Surrogate-model predictions for known or invented materials (not first-principles results)

When C10H12CuN8S2 [P21/c] is calculated with ML-r2SCAN+rVV10, the bulk modulus is 15.0 GPa.

We ran ML-r2SCAN+rVV10 on a (110) slab of Cu3 Ge8 Rh3 Sb2 [P42/mmc] and found that its work function is 4.60 eV.

We ran ML-r²SCAN on a (001) slab of Cu2 La1 Se4 Si1 [I222] and found that its surface energy is 0.30 J/m2.

When Pd and Sc on each other's sites in ScPd2Pt5 [I4/mmm] (charge: 0) is calculated with ML-r²SCAN, the energy to exchange two nearby atoms is 0.87 eV.

When Li3BiSbRh3 [P-1] is calculated with ML-r2SCAN+rVV10, the formation energy is -0.43 eV/atom.

We ran ML-r²SCAN on a (210) slab of pyrite-type OsSe2 and found that its surface energy is 1.56 J/m2.

When Br3 Ni1 [P-3m1] is calculated with ML-r2SCAN+rVV10, the predicted band gap is 0.00 eV.

When Zn3Mg in contact with a-SiO2 is calculated with ML-r²SCAN (remark: a learned potential made the glass; this method failed a lab check), the effective work function is 3.61 eV.

We ran ML-r2SCAN+rVV10 on Ge1 H4 Mo1 N2 O4 [P2/c] and found that its hole mass is 3.7 m_e.

When the Bi(0001)–TaC(110) interface is calculated with ML-r2SCAN+rVV10 (remark: this method failed a lab check), the work of separation is 1.56 J/m².

We ran ML-r²SCAN on the V_Sb[0] defect in La1 Sb3 [Pm-3m] (Sb-rich growth conditions) and found that its formation energy is 0.03 eV.

When paired H-on-O and O-on-H antisites in C6H10O3 [P32] (charge: 0) is calculated with ML-r²SCAN, the energy to exchange two nearby atoms is 1.39 eV.